solid solution of strontium in silver at a temperature of 900 K | ML-r2SCAN | free energy of segregation to grain boundaries -0.83 eV
Ta₂CoB₂ (space group P4/mbm, No. 127), Ta/B site exchange, charge: 0 | ML-r2SCAN | energy to exchange two nearby atoms 5.85 eV
Sc2(SeO3)2(SeO4) (space group P21/c), Cl on O's site | ML-DD-RSH-CAM (remark: further charges may be stable) | transition level above valence band (0/-1) 4.77 eV
amorphous 37.9In₂O₃–41.4SnO₂–20.7WO₃ (mol%) | ML-r2SCAN (remark: a learned potential made the glass) | static dielectric constant 16.0
amorphous 62.1HfO₂–26.2B₂O₃–11.7Lu₂O₃ (mol%) | ML-r²SCAN+rVV10 (remark: a learned potential made the glass) | density 7.14 g/cm³
junction between KTaO₃ and PbHfO₃, pseudomorphic on SrTiO₃(001) | an ML model of a dielectric-dependent hybrid with spin–orbit coupling (remark: this method failed a lab check) | electron barrier from the first layer into the second 0.26 eV
AlGa₂Ge₃As₃Se₃ (space group R3m, No. 160) | ML-r²SCAN+rVV10 | shear modulus 24.4 GPa
BaMgRhIn3 (space group Pmma), neutral Rh vacancy, Rh-rich | ML-r2SCAN | defect formation energy 1.53 eV
HfO₂–VRe interface | ML-r2SCAN (remark: a learned potential made the glass) | unrelaxed work of separation 3.16 J/m²
Ru(0001) on a Nb-terminated NbB₂(0001) substrate | ML-r²SCAN+rVV10 (remark: this method failed a lab check) | work of separation 5.99 J/m²
RbBa₂NpS₅ (space group Immm, No. 71) | ML-r²SCAN+rVV10 | hole mass 2.91 m_e
junction between BaHf₀.₅Ge₀.₅O₃ and YAlO₃, pseudomorphic on NdScO₃(001) | an ML model of a dielectric-dependent hybrid with spin–orbit coupling (remark: this method failed a lab check) | hole barrier from the first layer into the second -0.23 eV